Approximate values from a learned model for known or invented materials:

## film of CdSe(110) (F-43m) on Ag<sub>2</sub>GeS<sub>3</sub>(100) (Cmc2<sub>1</sub>)
ML-r2SCAN+rVV10 results
dipole-induced potential shift at the interface: 0.1 eV

## R3c Ag3AsS3(11-20) on R-3m CsPrO2(0001)
ML-r2SCAN+rVV10 results
dipole-induced potential shift at the interface: 2.6 eV

## film of ZrSiSe(001) (P4/nmm) on RbLaSe<sub>2</sub>(0001) (R-3m)
ML-r2SCAN+rVV10 results
dipole-induced potential shift at the interface: 2.4 eV

## film of Mg(0001) (P6<sub>3</sub>/mmc) on InGaAs<sub>2</sub>(100) (P-4m2) [zincblende (110)]
ML-r2SCAN+rVV10 results
dipole-induced potential shift at the interface: -0.6 eV